Formula; Symmetry; Method; Elastic constant C13 [GPa]
Sr2Ag4ZnGa3; P-4m2, tetragonal; ML-r²SCAN; 59
Ba2MnRuO6; I4/m, tetragonal; ML-r²SCAN+U; 91
Sb2Se5; Fdd2; ML-r²SCAN+rVV10; 7
ordered Ba0.5Sr0.5AlIn3; P2_1/m, monoclinic; ML-r²SCAN; 26
Al2PdIn; P4/mmm, tetragonal; ML-r²SCAN; 74
MoOBr3; P2_1/c, monoclinic; ML-r²SCAN+U; 7
Hf3BiTe; P2_1/m, monoclinic; ML-r²SCAN; 49
YCaHg2Bi2; P3m1, trigonal; ML-r²SCAN+rVV10; 28
Fe6NiRh2; P-6m2, hexagonal; ML-r²SCAN; 135
YAgBi3Pd4; I4/mmm; ML-r²SCAN+rVV10; 76
Y4Cu3Al; Pmm2, orthorhombic; ML-r²SCAN; 53
LaIrIn4Ga; I4mm, tetragonal; ML-r²SCAN; 52
Ti3V6Cr6Ir3O38; Cmmm, orthorhombic; ML-r²SCAN+U; 154
IrZnGe2; P4/mmm; ML-r²SCAN; 91
GeOS; C2, monoclinic; ML-r²SCAN+rVV10; 13
YMgInS4; P4_122, tetragonal; ML-r²SCAN+rVV10; 62
Mg2Pt5Si; I4mm, tetragonal; ML-r²SCAN; 136
Ba2Pt4InSn; P-3m1, trigonal; ML-r²SCAN; 32
Hg6CuTe2; P-62m, hexagonal; ML-r²SCAN; 36
Ba3BiSbO7; I4mm, tetragonal; ML-r²SCAN+U; 60
CaMg2CrN4; Pmn2_1, orthorhombic; ML-r²SCAN; 88
BaSrMg9S3; Cmcm; ML-r²SCAN; 24
SrPd6Pb4; P-6m2, hexagonal; ML-r²SCAN; 81
YRhNi; Imma, orthorhombic; ML-r²SCAN; 126
Sr2PtF6; Cmce, orthorhombic; ML-r²SCAN; 57
Mn11Nb2Zn2Ga3; Pbcn, orthorhombic; ML-r²SCAN; 45
Co3Fe4(AsO4)6; P-1, triclinic; ML-r²SCAN+U; 81
Zr3Pt2Y3; P-62m, hexagonal; ML-r²SCAN; 71
Ca4Pt3Ge; Fmm2, orthorhombic; ML-r²SCAN; 47
Co3NiSi4; R3, rhombohedral; ML-r²SCAN; 149
B12H10N2S2; P2_1, monoclinic; ML-r²SCAN+rVV10; 12
La7NbAl21Ni7; R32; ML-r²SCAN; 53